Rough figures, taken from calculations and perturbed at random.

Here the dopant energy on the As sublattice deep inside GaAs, relative to the primary interface site for Te in place of As or P at the interface of In0.5Ga0.5P on GaAs(001) (1.56×10¹⁴ per cm²) is given by approximate HSE06 as -0.02 eV.
In this work, the pair binding energy for neutral defects (energy released on pairing) for an indium–gallium defect pair (In$_\text{Ga}$–Ga$_\text{i}$) in beta-Ga$_{2}$O$_{3}$ at the approximate HSE06 level is 0.35 eV.
For the segregation energy normalised per defect of the Rh Σ5(210) GB with O inserted into cavity 1, approximate r2SCAN (VASP, on a learned potential's structure, cutoff ev: 450, mesh ang: 32, semicore: True) yields -1.3 eV.
Next is Al substituting for Ga or In at the In$_{0.5}$Ga$_{0.5}$P/GaAs(001) interface (incorporated dose: 1.56x10^14 at/cm2), where approximate HSE06 puts the energy difference ΔE for In-site substitution in the first In$_{0.5}$Ga$_{0.5}$P atomic layer, measured from the main interface site at about 0.0 eV.
Question: For a germanium–germanium defect pair (Ge$_\text{Al}$–Ge$_\text{Al}$) in corundum (Al$_{2}$O$_{3}$), what is the pair binding energy for Ge$_\text{Al}$ (q = +1) + Ge$_\text{Al}$ (q = +1) ⇌ (Ge$_\text{Al}$–Ge$_\text{Al}$) (q = +2) (energy released on pairing) in approximate r2SCAN? Answer: -0.8 eV.
Our approximate HSE06 estimate of the pair binding energy for neutral defects (energy released on pairing) for In on Ga's site next to a vacancy of Ga in zinc-blende GaAs (F-43m) (remark: In_Ga–v_Ga can rearrange into a lower defect; v_Ga can rearrange into a lower defect) is 0.30 eV.
Note on diffusion of the Se$_\text{Te}$-Va$_\text{Te}$ complex in zinc-blende ZnTe (F$\bar{4}$3m, neutral): 3D migration barrier with approximate HSE06 is about 2.47 eV.
Entry for ZrNi3 on diamond(001) (remark: this method failed its lab check): approximate r2SCAN with HSE06 band edges n-SBH = 3.93 eV.
For diffusion of the Ga$_\text{In}$-Va$_\text{In}$ complex in zinc-blende InP (F$\bar{4}$3m, -3 charge state), approximate r2SCAN gives the 3D migration barrier as about 2.47 eV.
